Output of a DFT surrogate for possibly hypothetical materials:

Compound	Symmetry	Theory	Atomization energy per atom with SOC [eV per atom]
Ru2Rh4F3	Pnma	ML-r²SCAN	4.76
AlBPt2	Fm-3m	ML-r²SCAN	5.47
Ba5Ga4NpZn6Zr	P4/mmm	ML-r²SCAN	2.59
CaKNiMg intermetallic	Amm2	ML-r²SCAN	2.28
GeIn4Sr2V3	P-4m2	ML-r²SCAN	3.29
CsMgS2Se	P-1	ML-r2SCAN+rVV10	3.37
SrLa3Rh intermetallic	P6_3/mmc	ML-r²SCAN	4.00
Sc4Ti63CoCu2 intermetallic	Cmmm	ML-r²SCAN	4.56
PrCu2In3Mg6 intermetallic	C2/m	ML-r2SCAN+rVV10	2.77
Sc2S3	C2/m	ML-r²SCAN	5.53
C6H10Re4I4N8S2	Pna2_1	ML-r2SCAN+rVV10	4.56
rubidium silver hafnium selenide (RbAgHfSe3)	P2_1/m	ML-r2SCAN+rVV10	4.27